Estimated by a model fitted to DFT

Calculations on P-6m2 MoP(0001) on Cmc21 Ca3Ti2O7(110) with ML-r2SCAN+rVV10 (remark: this method failed a lab check: work of separation) yield a work of separation W_sep of 1.74 J/m2.
Calculations on Ag(001) on NiSi2(110) (fluorite structure) with ML-r2SCAN+rVV10 (remark: this method has passed no lab check, and failed one on pairs that react) yield a work of separation W_sep of 2.05 J/m2.
With ML-r2SCAN+rVV10, we obtain for the I-43m Li3NbO4(110)/I-42d CuAlTe2(110) interface a work of separation W_sep of 0.79 J/m2.
With ML-r2SCAN+rVV10, we obtain for the Pnma CaTiO3(001)/P-4m2 Ga2AsP(112) [zincblende (110)] interface a work of separation W_sep of 1.28 J/m2.
Calculations on the P6/mmm YB2(11-20)/I-4 ZnIn2Se4(100) interface with ML-r2SCAN+rVV10 (remark: this method failed a lab check: work of separation) yield a work of separation W_sep of 1.44 J/m2.
Calculations on the R-3m NaTmS2(10-14)/P4mm BaTiO3(100) interface with ML-r2SCAN+rVV10 yield a work of separation W_sep of 1.74 J/m2.
Calculations on the Fm-3m Cu(111)/Pna21 CdP2(100) interface with ML-r2SCAN+rVV10 (remark: this method failed a lab check: work of separation) yield a work of separation W_sep of 1.46 J/m2.
Calculations on the P63/mmc YSF(10-10)/P4/nmm LaSF(101) interface with ML-r2SCAN+rVV10 yield a work of separation W_sep of 0.73 J/m2.
Calculations on P4/mmm NbIr(110) on Fd-3m YIr2(110) with ML-r2SCAN+rVV10 yield a work of separation W_sep of 4.73 J/m2.
With ML-r2SCAN+rVV10, we obtain for the P21/m HfTe3(001)/I4/m Ti5Se4(100) interface a work of separation W_sep of 0.42 J/m2.
Calculations on the Fd-3m NdPt2(110)/Pm-3m K3OI(100) interface with ML-r2SCAN+rVV10 (remark: this method failed a lab check: work of separation) yield a work of separation W_sep of 1.52 J/m2.
Calculations on the Pm-3m ScAl3(111)/P63/mmc Ti2AlN(0001) interface with ML-r2SCAN+rVV10 yield a work of separation W_sep of 4.26 J/m2.
With ML-r2SCAN+rVV10, we obtain for the P63/mmc Cd(0001)/I4/mmm NbGa3(001) interface a work of separation W_sep of 1.88 J/m2.
Calculations on the Na2O(111)–Na(110) interface with ML-r2SCAN+rVV10 (remark: this method failed a lab check: a work of adhesion's change between two substrates) yield a work of separation W_sep of 0.28 J/m2.
With ML-r2SCAN+rVV10, we obtain for the Fm-3m TbAs(100)/R3m ZrCl2(0001) interface (remark: this method failed a lab check: work of separation) a work of separation W_sep of 0.34 J/m2.
With ML-r2SCAN+rVV10, we obtain for P42/mnm TaO2(110) on R-3m Sb2Te3(0001) (remark: this method failed a lab check: work of separation) a work of separation W_sep of 0.6 J/m2.
With ML-r2SCAN+rVV10, we obtain for Im-3m Mo(100) on Fd-3m LaMg2(100) a work of separation W_sep of 2.96 J/m2.
With ML-r2SCAN+rVV10, we obtain for the I4/mmm WSi2(001)/R-3m B6P(0001) interface (remark: this method failed a lab check: work of separation) a work of separation W_sep of 3.35 J/m2.
Calculations on the Fd-3m NdPt2(110)/Im-3m Mo(110) interface with ML-r2SCAN+rVV10 yield a work of separation W_sep of 3.89 J/m2.
With ML-r2SCAN+rVV10, we obtain for the Fm-3m PtSn2(111)/I4/mmm In(110) interface a work of separation W_sep of 1.09 J/m2.
With ML-r2SCAN+rVV10, we obtain for Al(111) on V2C(110) (ζ-Fe2N structure) (remark: this method has passed no lab check, and failed one on pairs that react) a work of separation W_sep of 3.86 J/m2.
With ML-r2SCAN+rVV10, we obtain for P63/mmc LiO(0001) on Fddd Ag2SeO4(001) a work of separation W_sep of 0.81 J/m2.
Calculations on the Ca-terminated CaTiO3(010)–Cu(111) interface with ML-r2SCAN+rVV10 (remark: this method failed a lab check: a work of adhesion's change between two substrates) yield a work of separation W_sep of 0.89 J/m2.
With ML-r2SCAN+rVV10, we obtain for the Pm-3m TbMg(100)/F-43m AlP(110) interface (remark: this method failed a lab check: work of separation) a work of separation W_sep of 2.3 J/m2.
With ML-r2SCAN+rVV10, we obtain for the Fm-3m NdTe(100)/Pnma Co2Si(001) interface a work of separation W_sep of 2.12 J/m2.
Calculations on the I4/mcm Ta5Si3(101)/R-3m B13C2(0001) interface with ML-r2SCAN+rVV10 yield a work of separation W_sep of 4.38 J/m2.
With ML-r2SCAN+rVV10, we obtain for the Fd-3m YPt2(111)/Pm-3m ZrIr3(100) interface a work of separation W_sep of 4.7 J/m2.
With ML-r2SCAN+rVV10, we obtain for the I41/amd MoB(001)/I-4 Ni3P(110) interface a work of separation W_sep of 3.29 J/m2.
Calculations on the P6222 NbGe2(0001)/Fm-3m SrCl2(111) interface with ML-r2SCAN+rVV10 (remark: this method failed a lab check: work of separation) yield a work of separation W_sep of 1.05 J/m2.
With ML-r2SCAN+rVV10, we obtain for the R-3m GaGeTe(0001)/Fm-3m SnF3(111) interface a work of separation W_sep of 0.17 J/m2.
With ML-r2SCAN+rVV10, we obtain for Fm-3m K2Se(110) on Pnma NdGaO3(100) a work of separation W_sep of 0.98 J/m2.
Calculations on Pnnm OsAs2(101) on F-43m ZnTe(100) with ML-r2SCAN+rVV10 yield a work of separation W_sep of 1.18 J/m2.